amorphous W59Y41 oxynitride with 50% N / ML-r2SCAN with HSE06's shift (remark: a learned potential made the glass; this method failed a lab check) / index of refraction at 633 nm: 2.38
non-crystalline Si-C-N (34 at.% C and 17 at.% N, balance Si, ρ = 2.708 g/cm³) / ML-r2SCAN with HSE06's shift (remark: a learned potential made the glass; this method failed a lab check) / index of refraction at 633 nm: 2.7
amorphous Hf₀.₅₇Sc₀.₂₈Si₀.₁₅OxNy (N/(N+O) = 0.23) / ML-r2SCAN with HSE06's shift (remark: a learned potential made the glass; this method failed a lab check) / index of refraction at 633 nm: 2.18
amorphous Zr₀.₇₄Ba₀.₁₄Si₀.₁₂O₁.₈₆ / ML-r2SCAN with HSE06's shift (remark: a learned potential made the glass; this method failed a lab check) / index of refraction at 633 nm: 2.03
amorphous B₀.₅₃Si₀.₄₇OxNy (N/(N+O) = 0.33) / ML-r2SCAN with HSE06's shift (remark: a learned potential made the glass; this method failed a lab check) / index of refraction at 633 nm: 1.61
amorphous Si₀.₅₄Ta₀.₄₆O₂.₂₃ / ML-r2SCAN with HSE06's shift (remark: a learned potential made the glass; this method failed a lab check) / index of refraction at 633 nm: 1.75
amorphous Hf₀.₅₄W₀.₁₉Ti₀.₁₇Zr₀.₁OxNy (N/(N+O) = 0.74) / ML-r2SCAN with HSE06's shift (remark: a learned potential made the glass; this method failed a lab check) / index of refraction at 633 nm: 2.7
amorphous Ga42Sn34In24 oxide / ML-r2SCAN with HSE06's shift (remark: a learned potential made the glass; this method failed a lab check) / index of refraction at 633 nm: 2.02
amorphous B₀.₄₉Si₀.₃₁Al₀.₂OxNy (N/(N+O) = 0.09) / ML-r2SCAN with HSE06's shift (remark: a learned potential made the glass; this method failed a lab check) / index of refraction at 633 nm: 1.53
amorphous Si₀.₆Na₀.₂₄Ba₀.₁₆O₁.₄₈ / ML-r2SCAN with HSE06's shift (remark: a learned potential made the glass; this method failed a lab check) / index of refraction at 633 nm: 1.55
amorphous Zr₀.₅Ta₀.₃₁Si₀.₁₉O₂.₁₅₅ / ML-r2SCAN with HSE06's shift (remark: a learned potential made the glass; this method failed a lab check) / index of refraction at 633 nm: 2.03
amorphous Y₀.₆₉B₀.₃₁O₁.₅ / ML-r2SCAN with HSE06's shift (remark: a learned potential made the glass; this method failed a lab check) / index of refraction at 633 nm: 1.88